Formula & Symmetry & System & Method & Remark & Result \\
\hline
NdRu2O5 & C2/c & (010) surface & ML-PBEsol & - & work function φ 4.64 eV \\
amorphous Fe64Si16Zr15Ge5 & - & - & ML-r2SCAN & a learned potential made the glass & material density 6.97 g/cm3 \\
NaAg5In2Ge2O10 & C2/m & (11-1) surface & ML-r2SCAN & - & E_surf 0.75 J/m2 \\
NaSbO2(OH)2 & C2/c & - & ML-r2SCAN & without LO-TO splitting & highest optical phonon frequency at Γ 3306 cm^-1 \\
CsK2Rb9As6O15 & C2/m & - & ML-r2SCAN & - & effective mass of electrons 2.17 m₀ \\
P4/nmm LiOH(001) on a Fd-3m N(100) substrate & - & - & ML-r2SCAN+rVV10 & this method failed a lab check & interface separation energy 0.19 J/m2 \\
GaAs0.6875Sb0.3125/In0.125Al0.875As on GaP0.8125Sb0.1875(110) & - & - & ML-HSE06 + SOC & this method failed a lab check & valence band offset of GaAs0.6875Sb0.3125 with respect to In0.125Al0.875As 0.94 eV \\
BaAg2SiTe2Se2 & C2 & - & ML-r2SCAN and r2SCAN+rVV10 & - & electronic contribution to the dielectric constant 7.56 \\
La2Ni4GeAs3 & P-4m2 & - & ML-r2SCAN & - & formation enthalpy -0.87 eV/atom \\
HfPdIn & P-62m & Hf_Pd–Pd_Hf double antisite, charge: 0 & ML-r2SCAN & - & formation energy of a close antisite pair 1.83 eV \\
Pb2Cu9O8 & P-1 & (1-20) surface plane & ML-r2SCAN & - & E_surf 0.52 J/m2 \\
glassy B31Hf51N18 (2.064 g/cm3) & - & - & ML-r2SCAN+rVV10 & a learned potential made the glass & formation energy per atom -0.88 eV/atom \\
ScTi4Mn2 & R-3m & (01-15) surface plane & ML-r2SCAN & - & E_surf 1.73 J/m2 \\
Ba2MoF8 & C2/m & - & ML-r2SCAN+U & - & effective mass of holes 20.6 m₀ \\
IrAs3O8 & Cmmm & - & ML-HSE06 & - & estimated band gap 0.26 eV \\
Pm-3m PrMg(100) on Fm-3m Ba2MgWO6(100) & - & - & ML-r2SCAN+rVV10 with HSE06 band edges & this method failed a lab check; 4f levels left out & Schottky barrier height for electrons 0.26 eV \\
Sc2ZrZn5 & I4/mmm & (001) surface & ML-r2SCAN & - & work function φ 3.79 eV \\
Ba2Li6Cu3AsO5 & P4bm & at 300 kelvin & ML-r2SCAN & - & isotopically pure lattice thermal conductivity 1.88 W/m·K \\
titanium dioxide (TiO2) & Pbcn & point defect Al_Ti, optimal growth conditions for forming the defect & ML-r2SCAN with HSE06 band edges & further charges may be stable & formation energy ΔEf with the Fermi level at the center of the bandgap 0.42 eV \\
Re(0001) on Ta3N5(110) (pseudobrookite structure) & - & - & ML-r2SCAN+rVV10 with HSE06 band edges & - & Schottky barrier height for electrons 0.42 eV \\
Fm-3m Al(111) on top of I41/amd ScVO4(100) & - & - & ML-r2SCAN+rVV10 with HSE06 band edges & this method failed a lab check & Schottky barrier height for electrons 0.31 eV \\
interface between ErSb and InGaP2(001) & - & - & ML-r2SCAN with HSE06 band edges & this method failed a lab check; 4f levels left out & Schottky barrier height for electrons 0.77 eV \\
Hg2Pd3O8 & P-1 & - & ML-r2SCAN+U & - & effective mass of holes 2.96 m₀ \\
WS2 monolayer covered by amorphous Ti0.7Mg0.3O1.7 & - & - & ML-r2SCAN with hybrid band edges & a learned potential made the glass; this method failed a lab check & conduction band offset of Ti0.7Mg0.3O1.7 with respect to WS2 0.72 eV \\
Nb2Ni2Hg5Mo4PdC2 & P-3m1 & (01-13) surface plane & an ML model of the study of adsorption in HSE06+D4 (starting from r2SCAN+rVV10's structures) & - & oxygen adsorption energy E_ads at the HSE06-D4 level -0.14 eV \\
Mn2FeSi3S6O3 & P-1 & - & ML-HSE06 & - & estimated band gap 3.10 eV \\
amorphous Te39Co27La26Ta8 oxide & - & - & ML-r2SCAN & a learned potential made the glass & static relative permittivity 17.6 \\
BaSrAlH7 & P-3m1 & - & ML-HSE06 & - & electronic contribution to the dielectric constant 3.96 \\
Ti2SnS & R3m & - & ML-r2SCAN+rVV10 & - & estimated band gap 0.00 eV \\
crystalline OsN deposited on amorphous ZrO2, interfacial oxygen 7 nm⁻² & - & - & ML-r2SCAN & a learned potential made the glass; this method failed a lab check & EWF 5.48 eV \\
MgSiO3 & P-1 & Mg and Si on each other's sites, charge: 0 & ML-r2SCAN & - & formation energy of a close antisite pair 3.14 eV \\
CuInW2O8 & C2/c & C on O's site & ML-r2SCAN with HSE06 band edges & further charges may be stable & (0/-) level relative to the valence band maximum 0.37 eV \\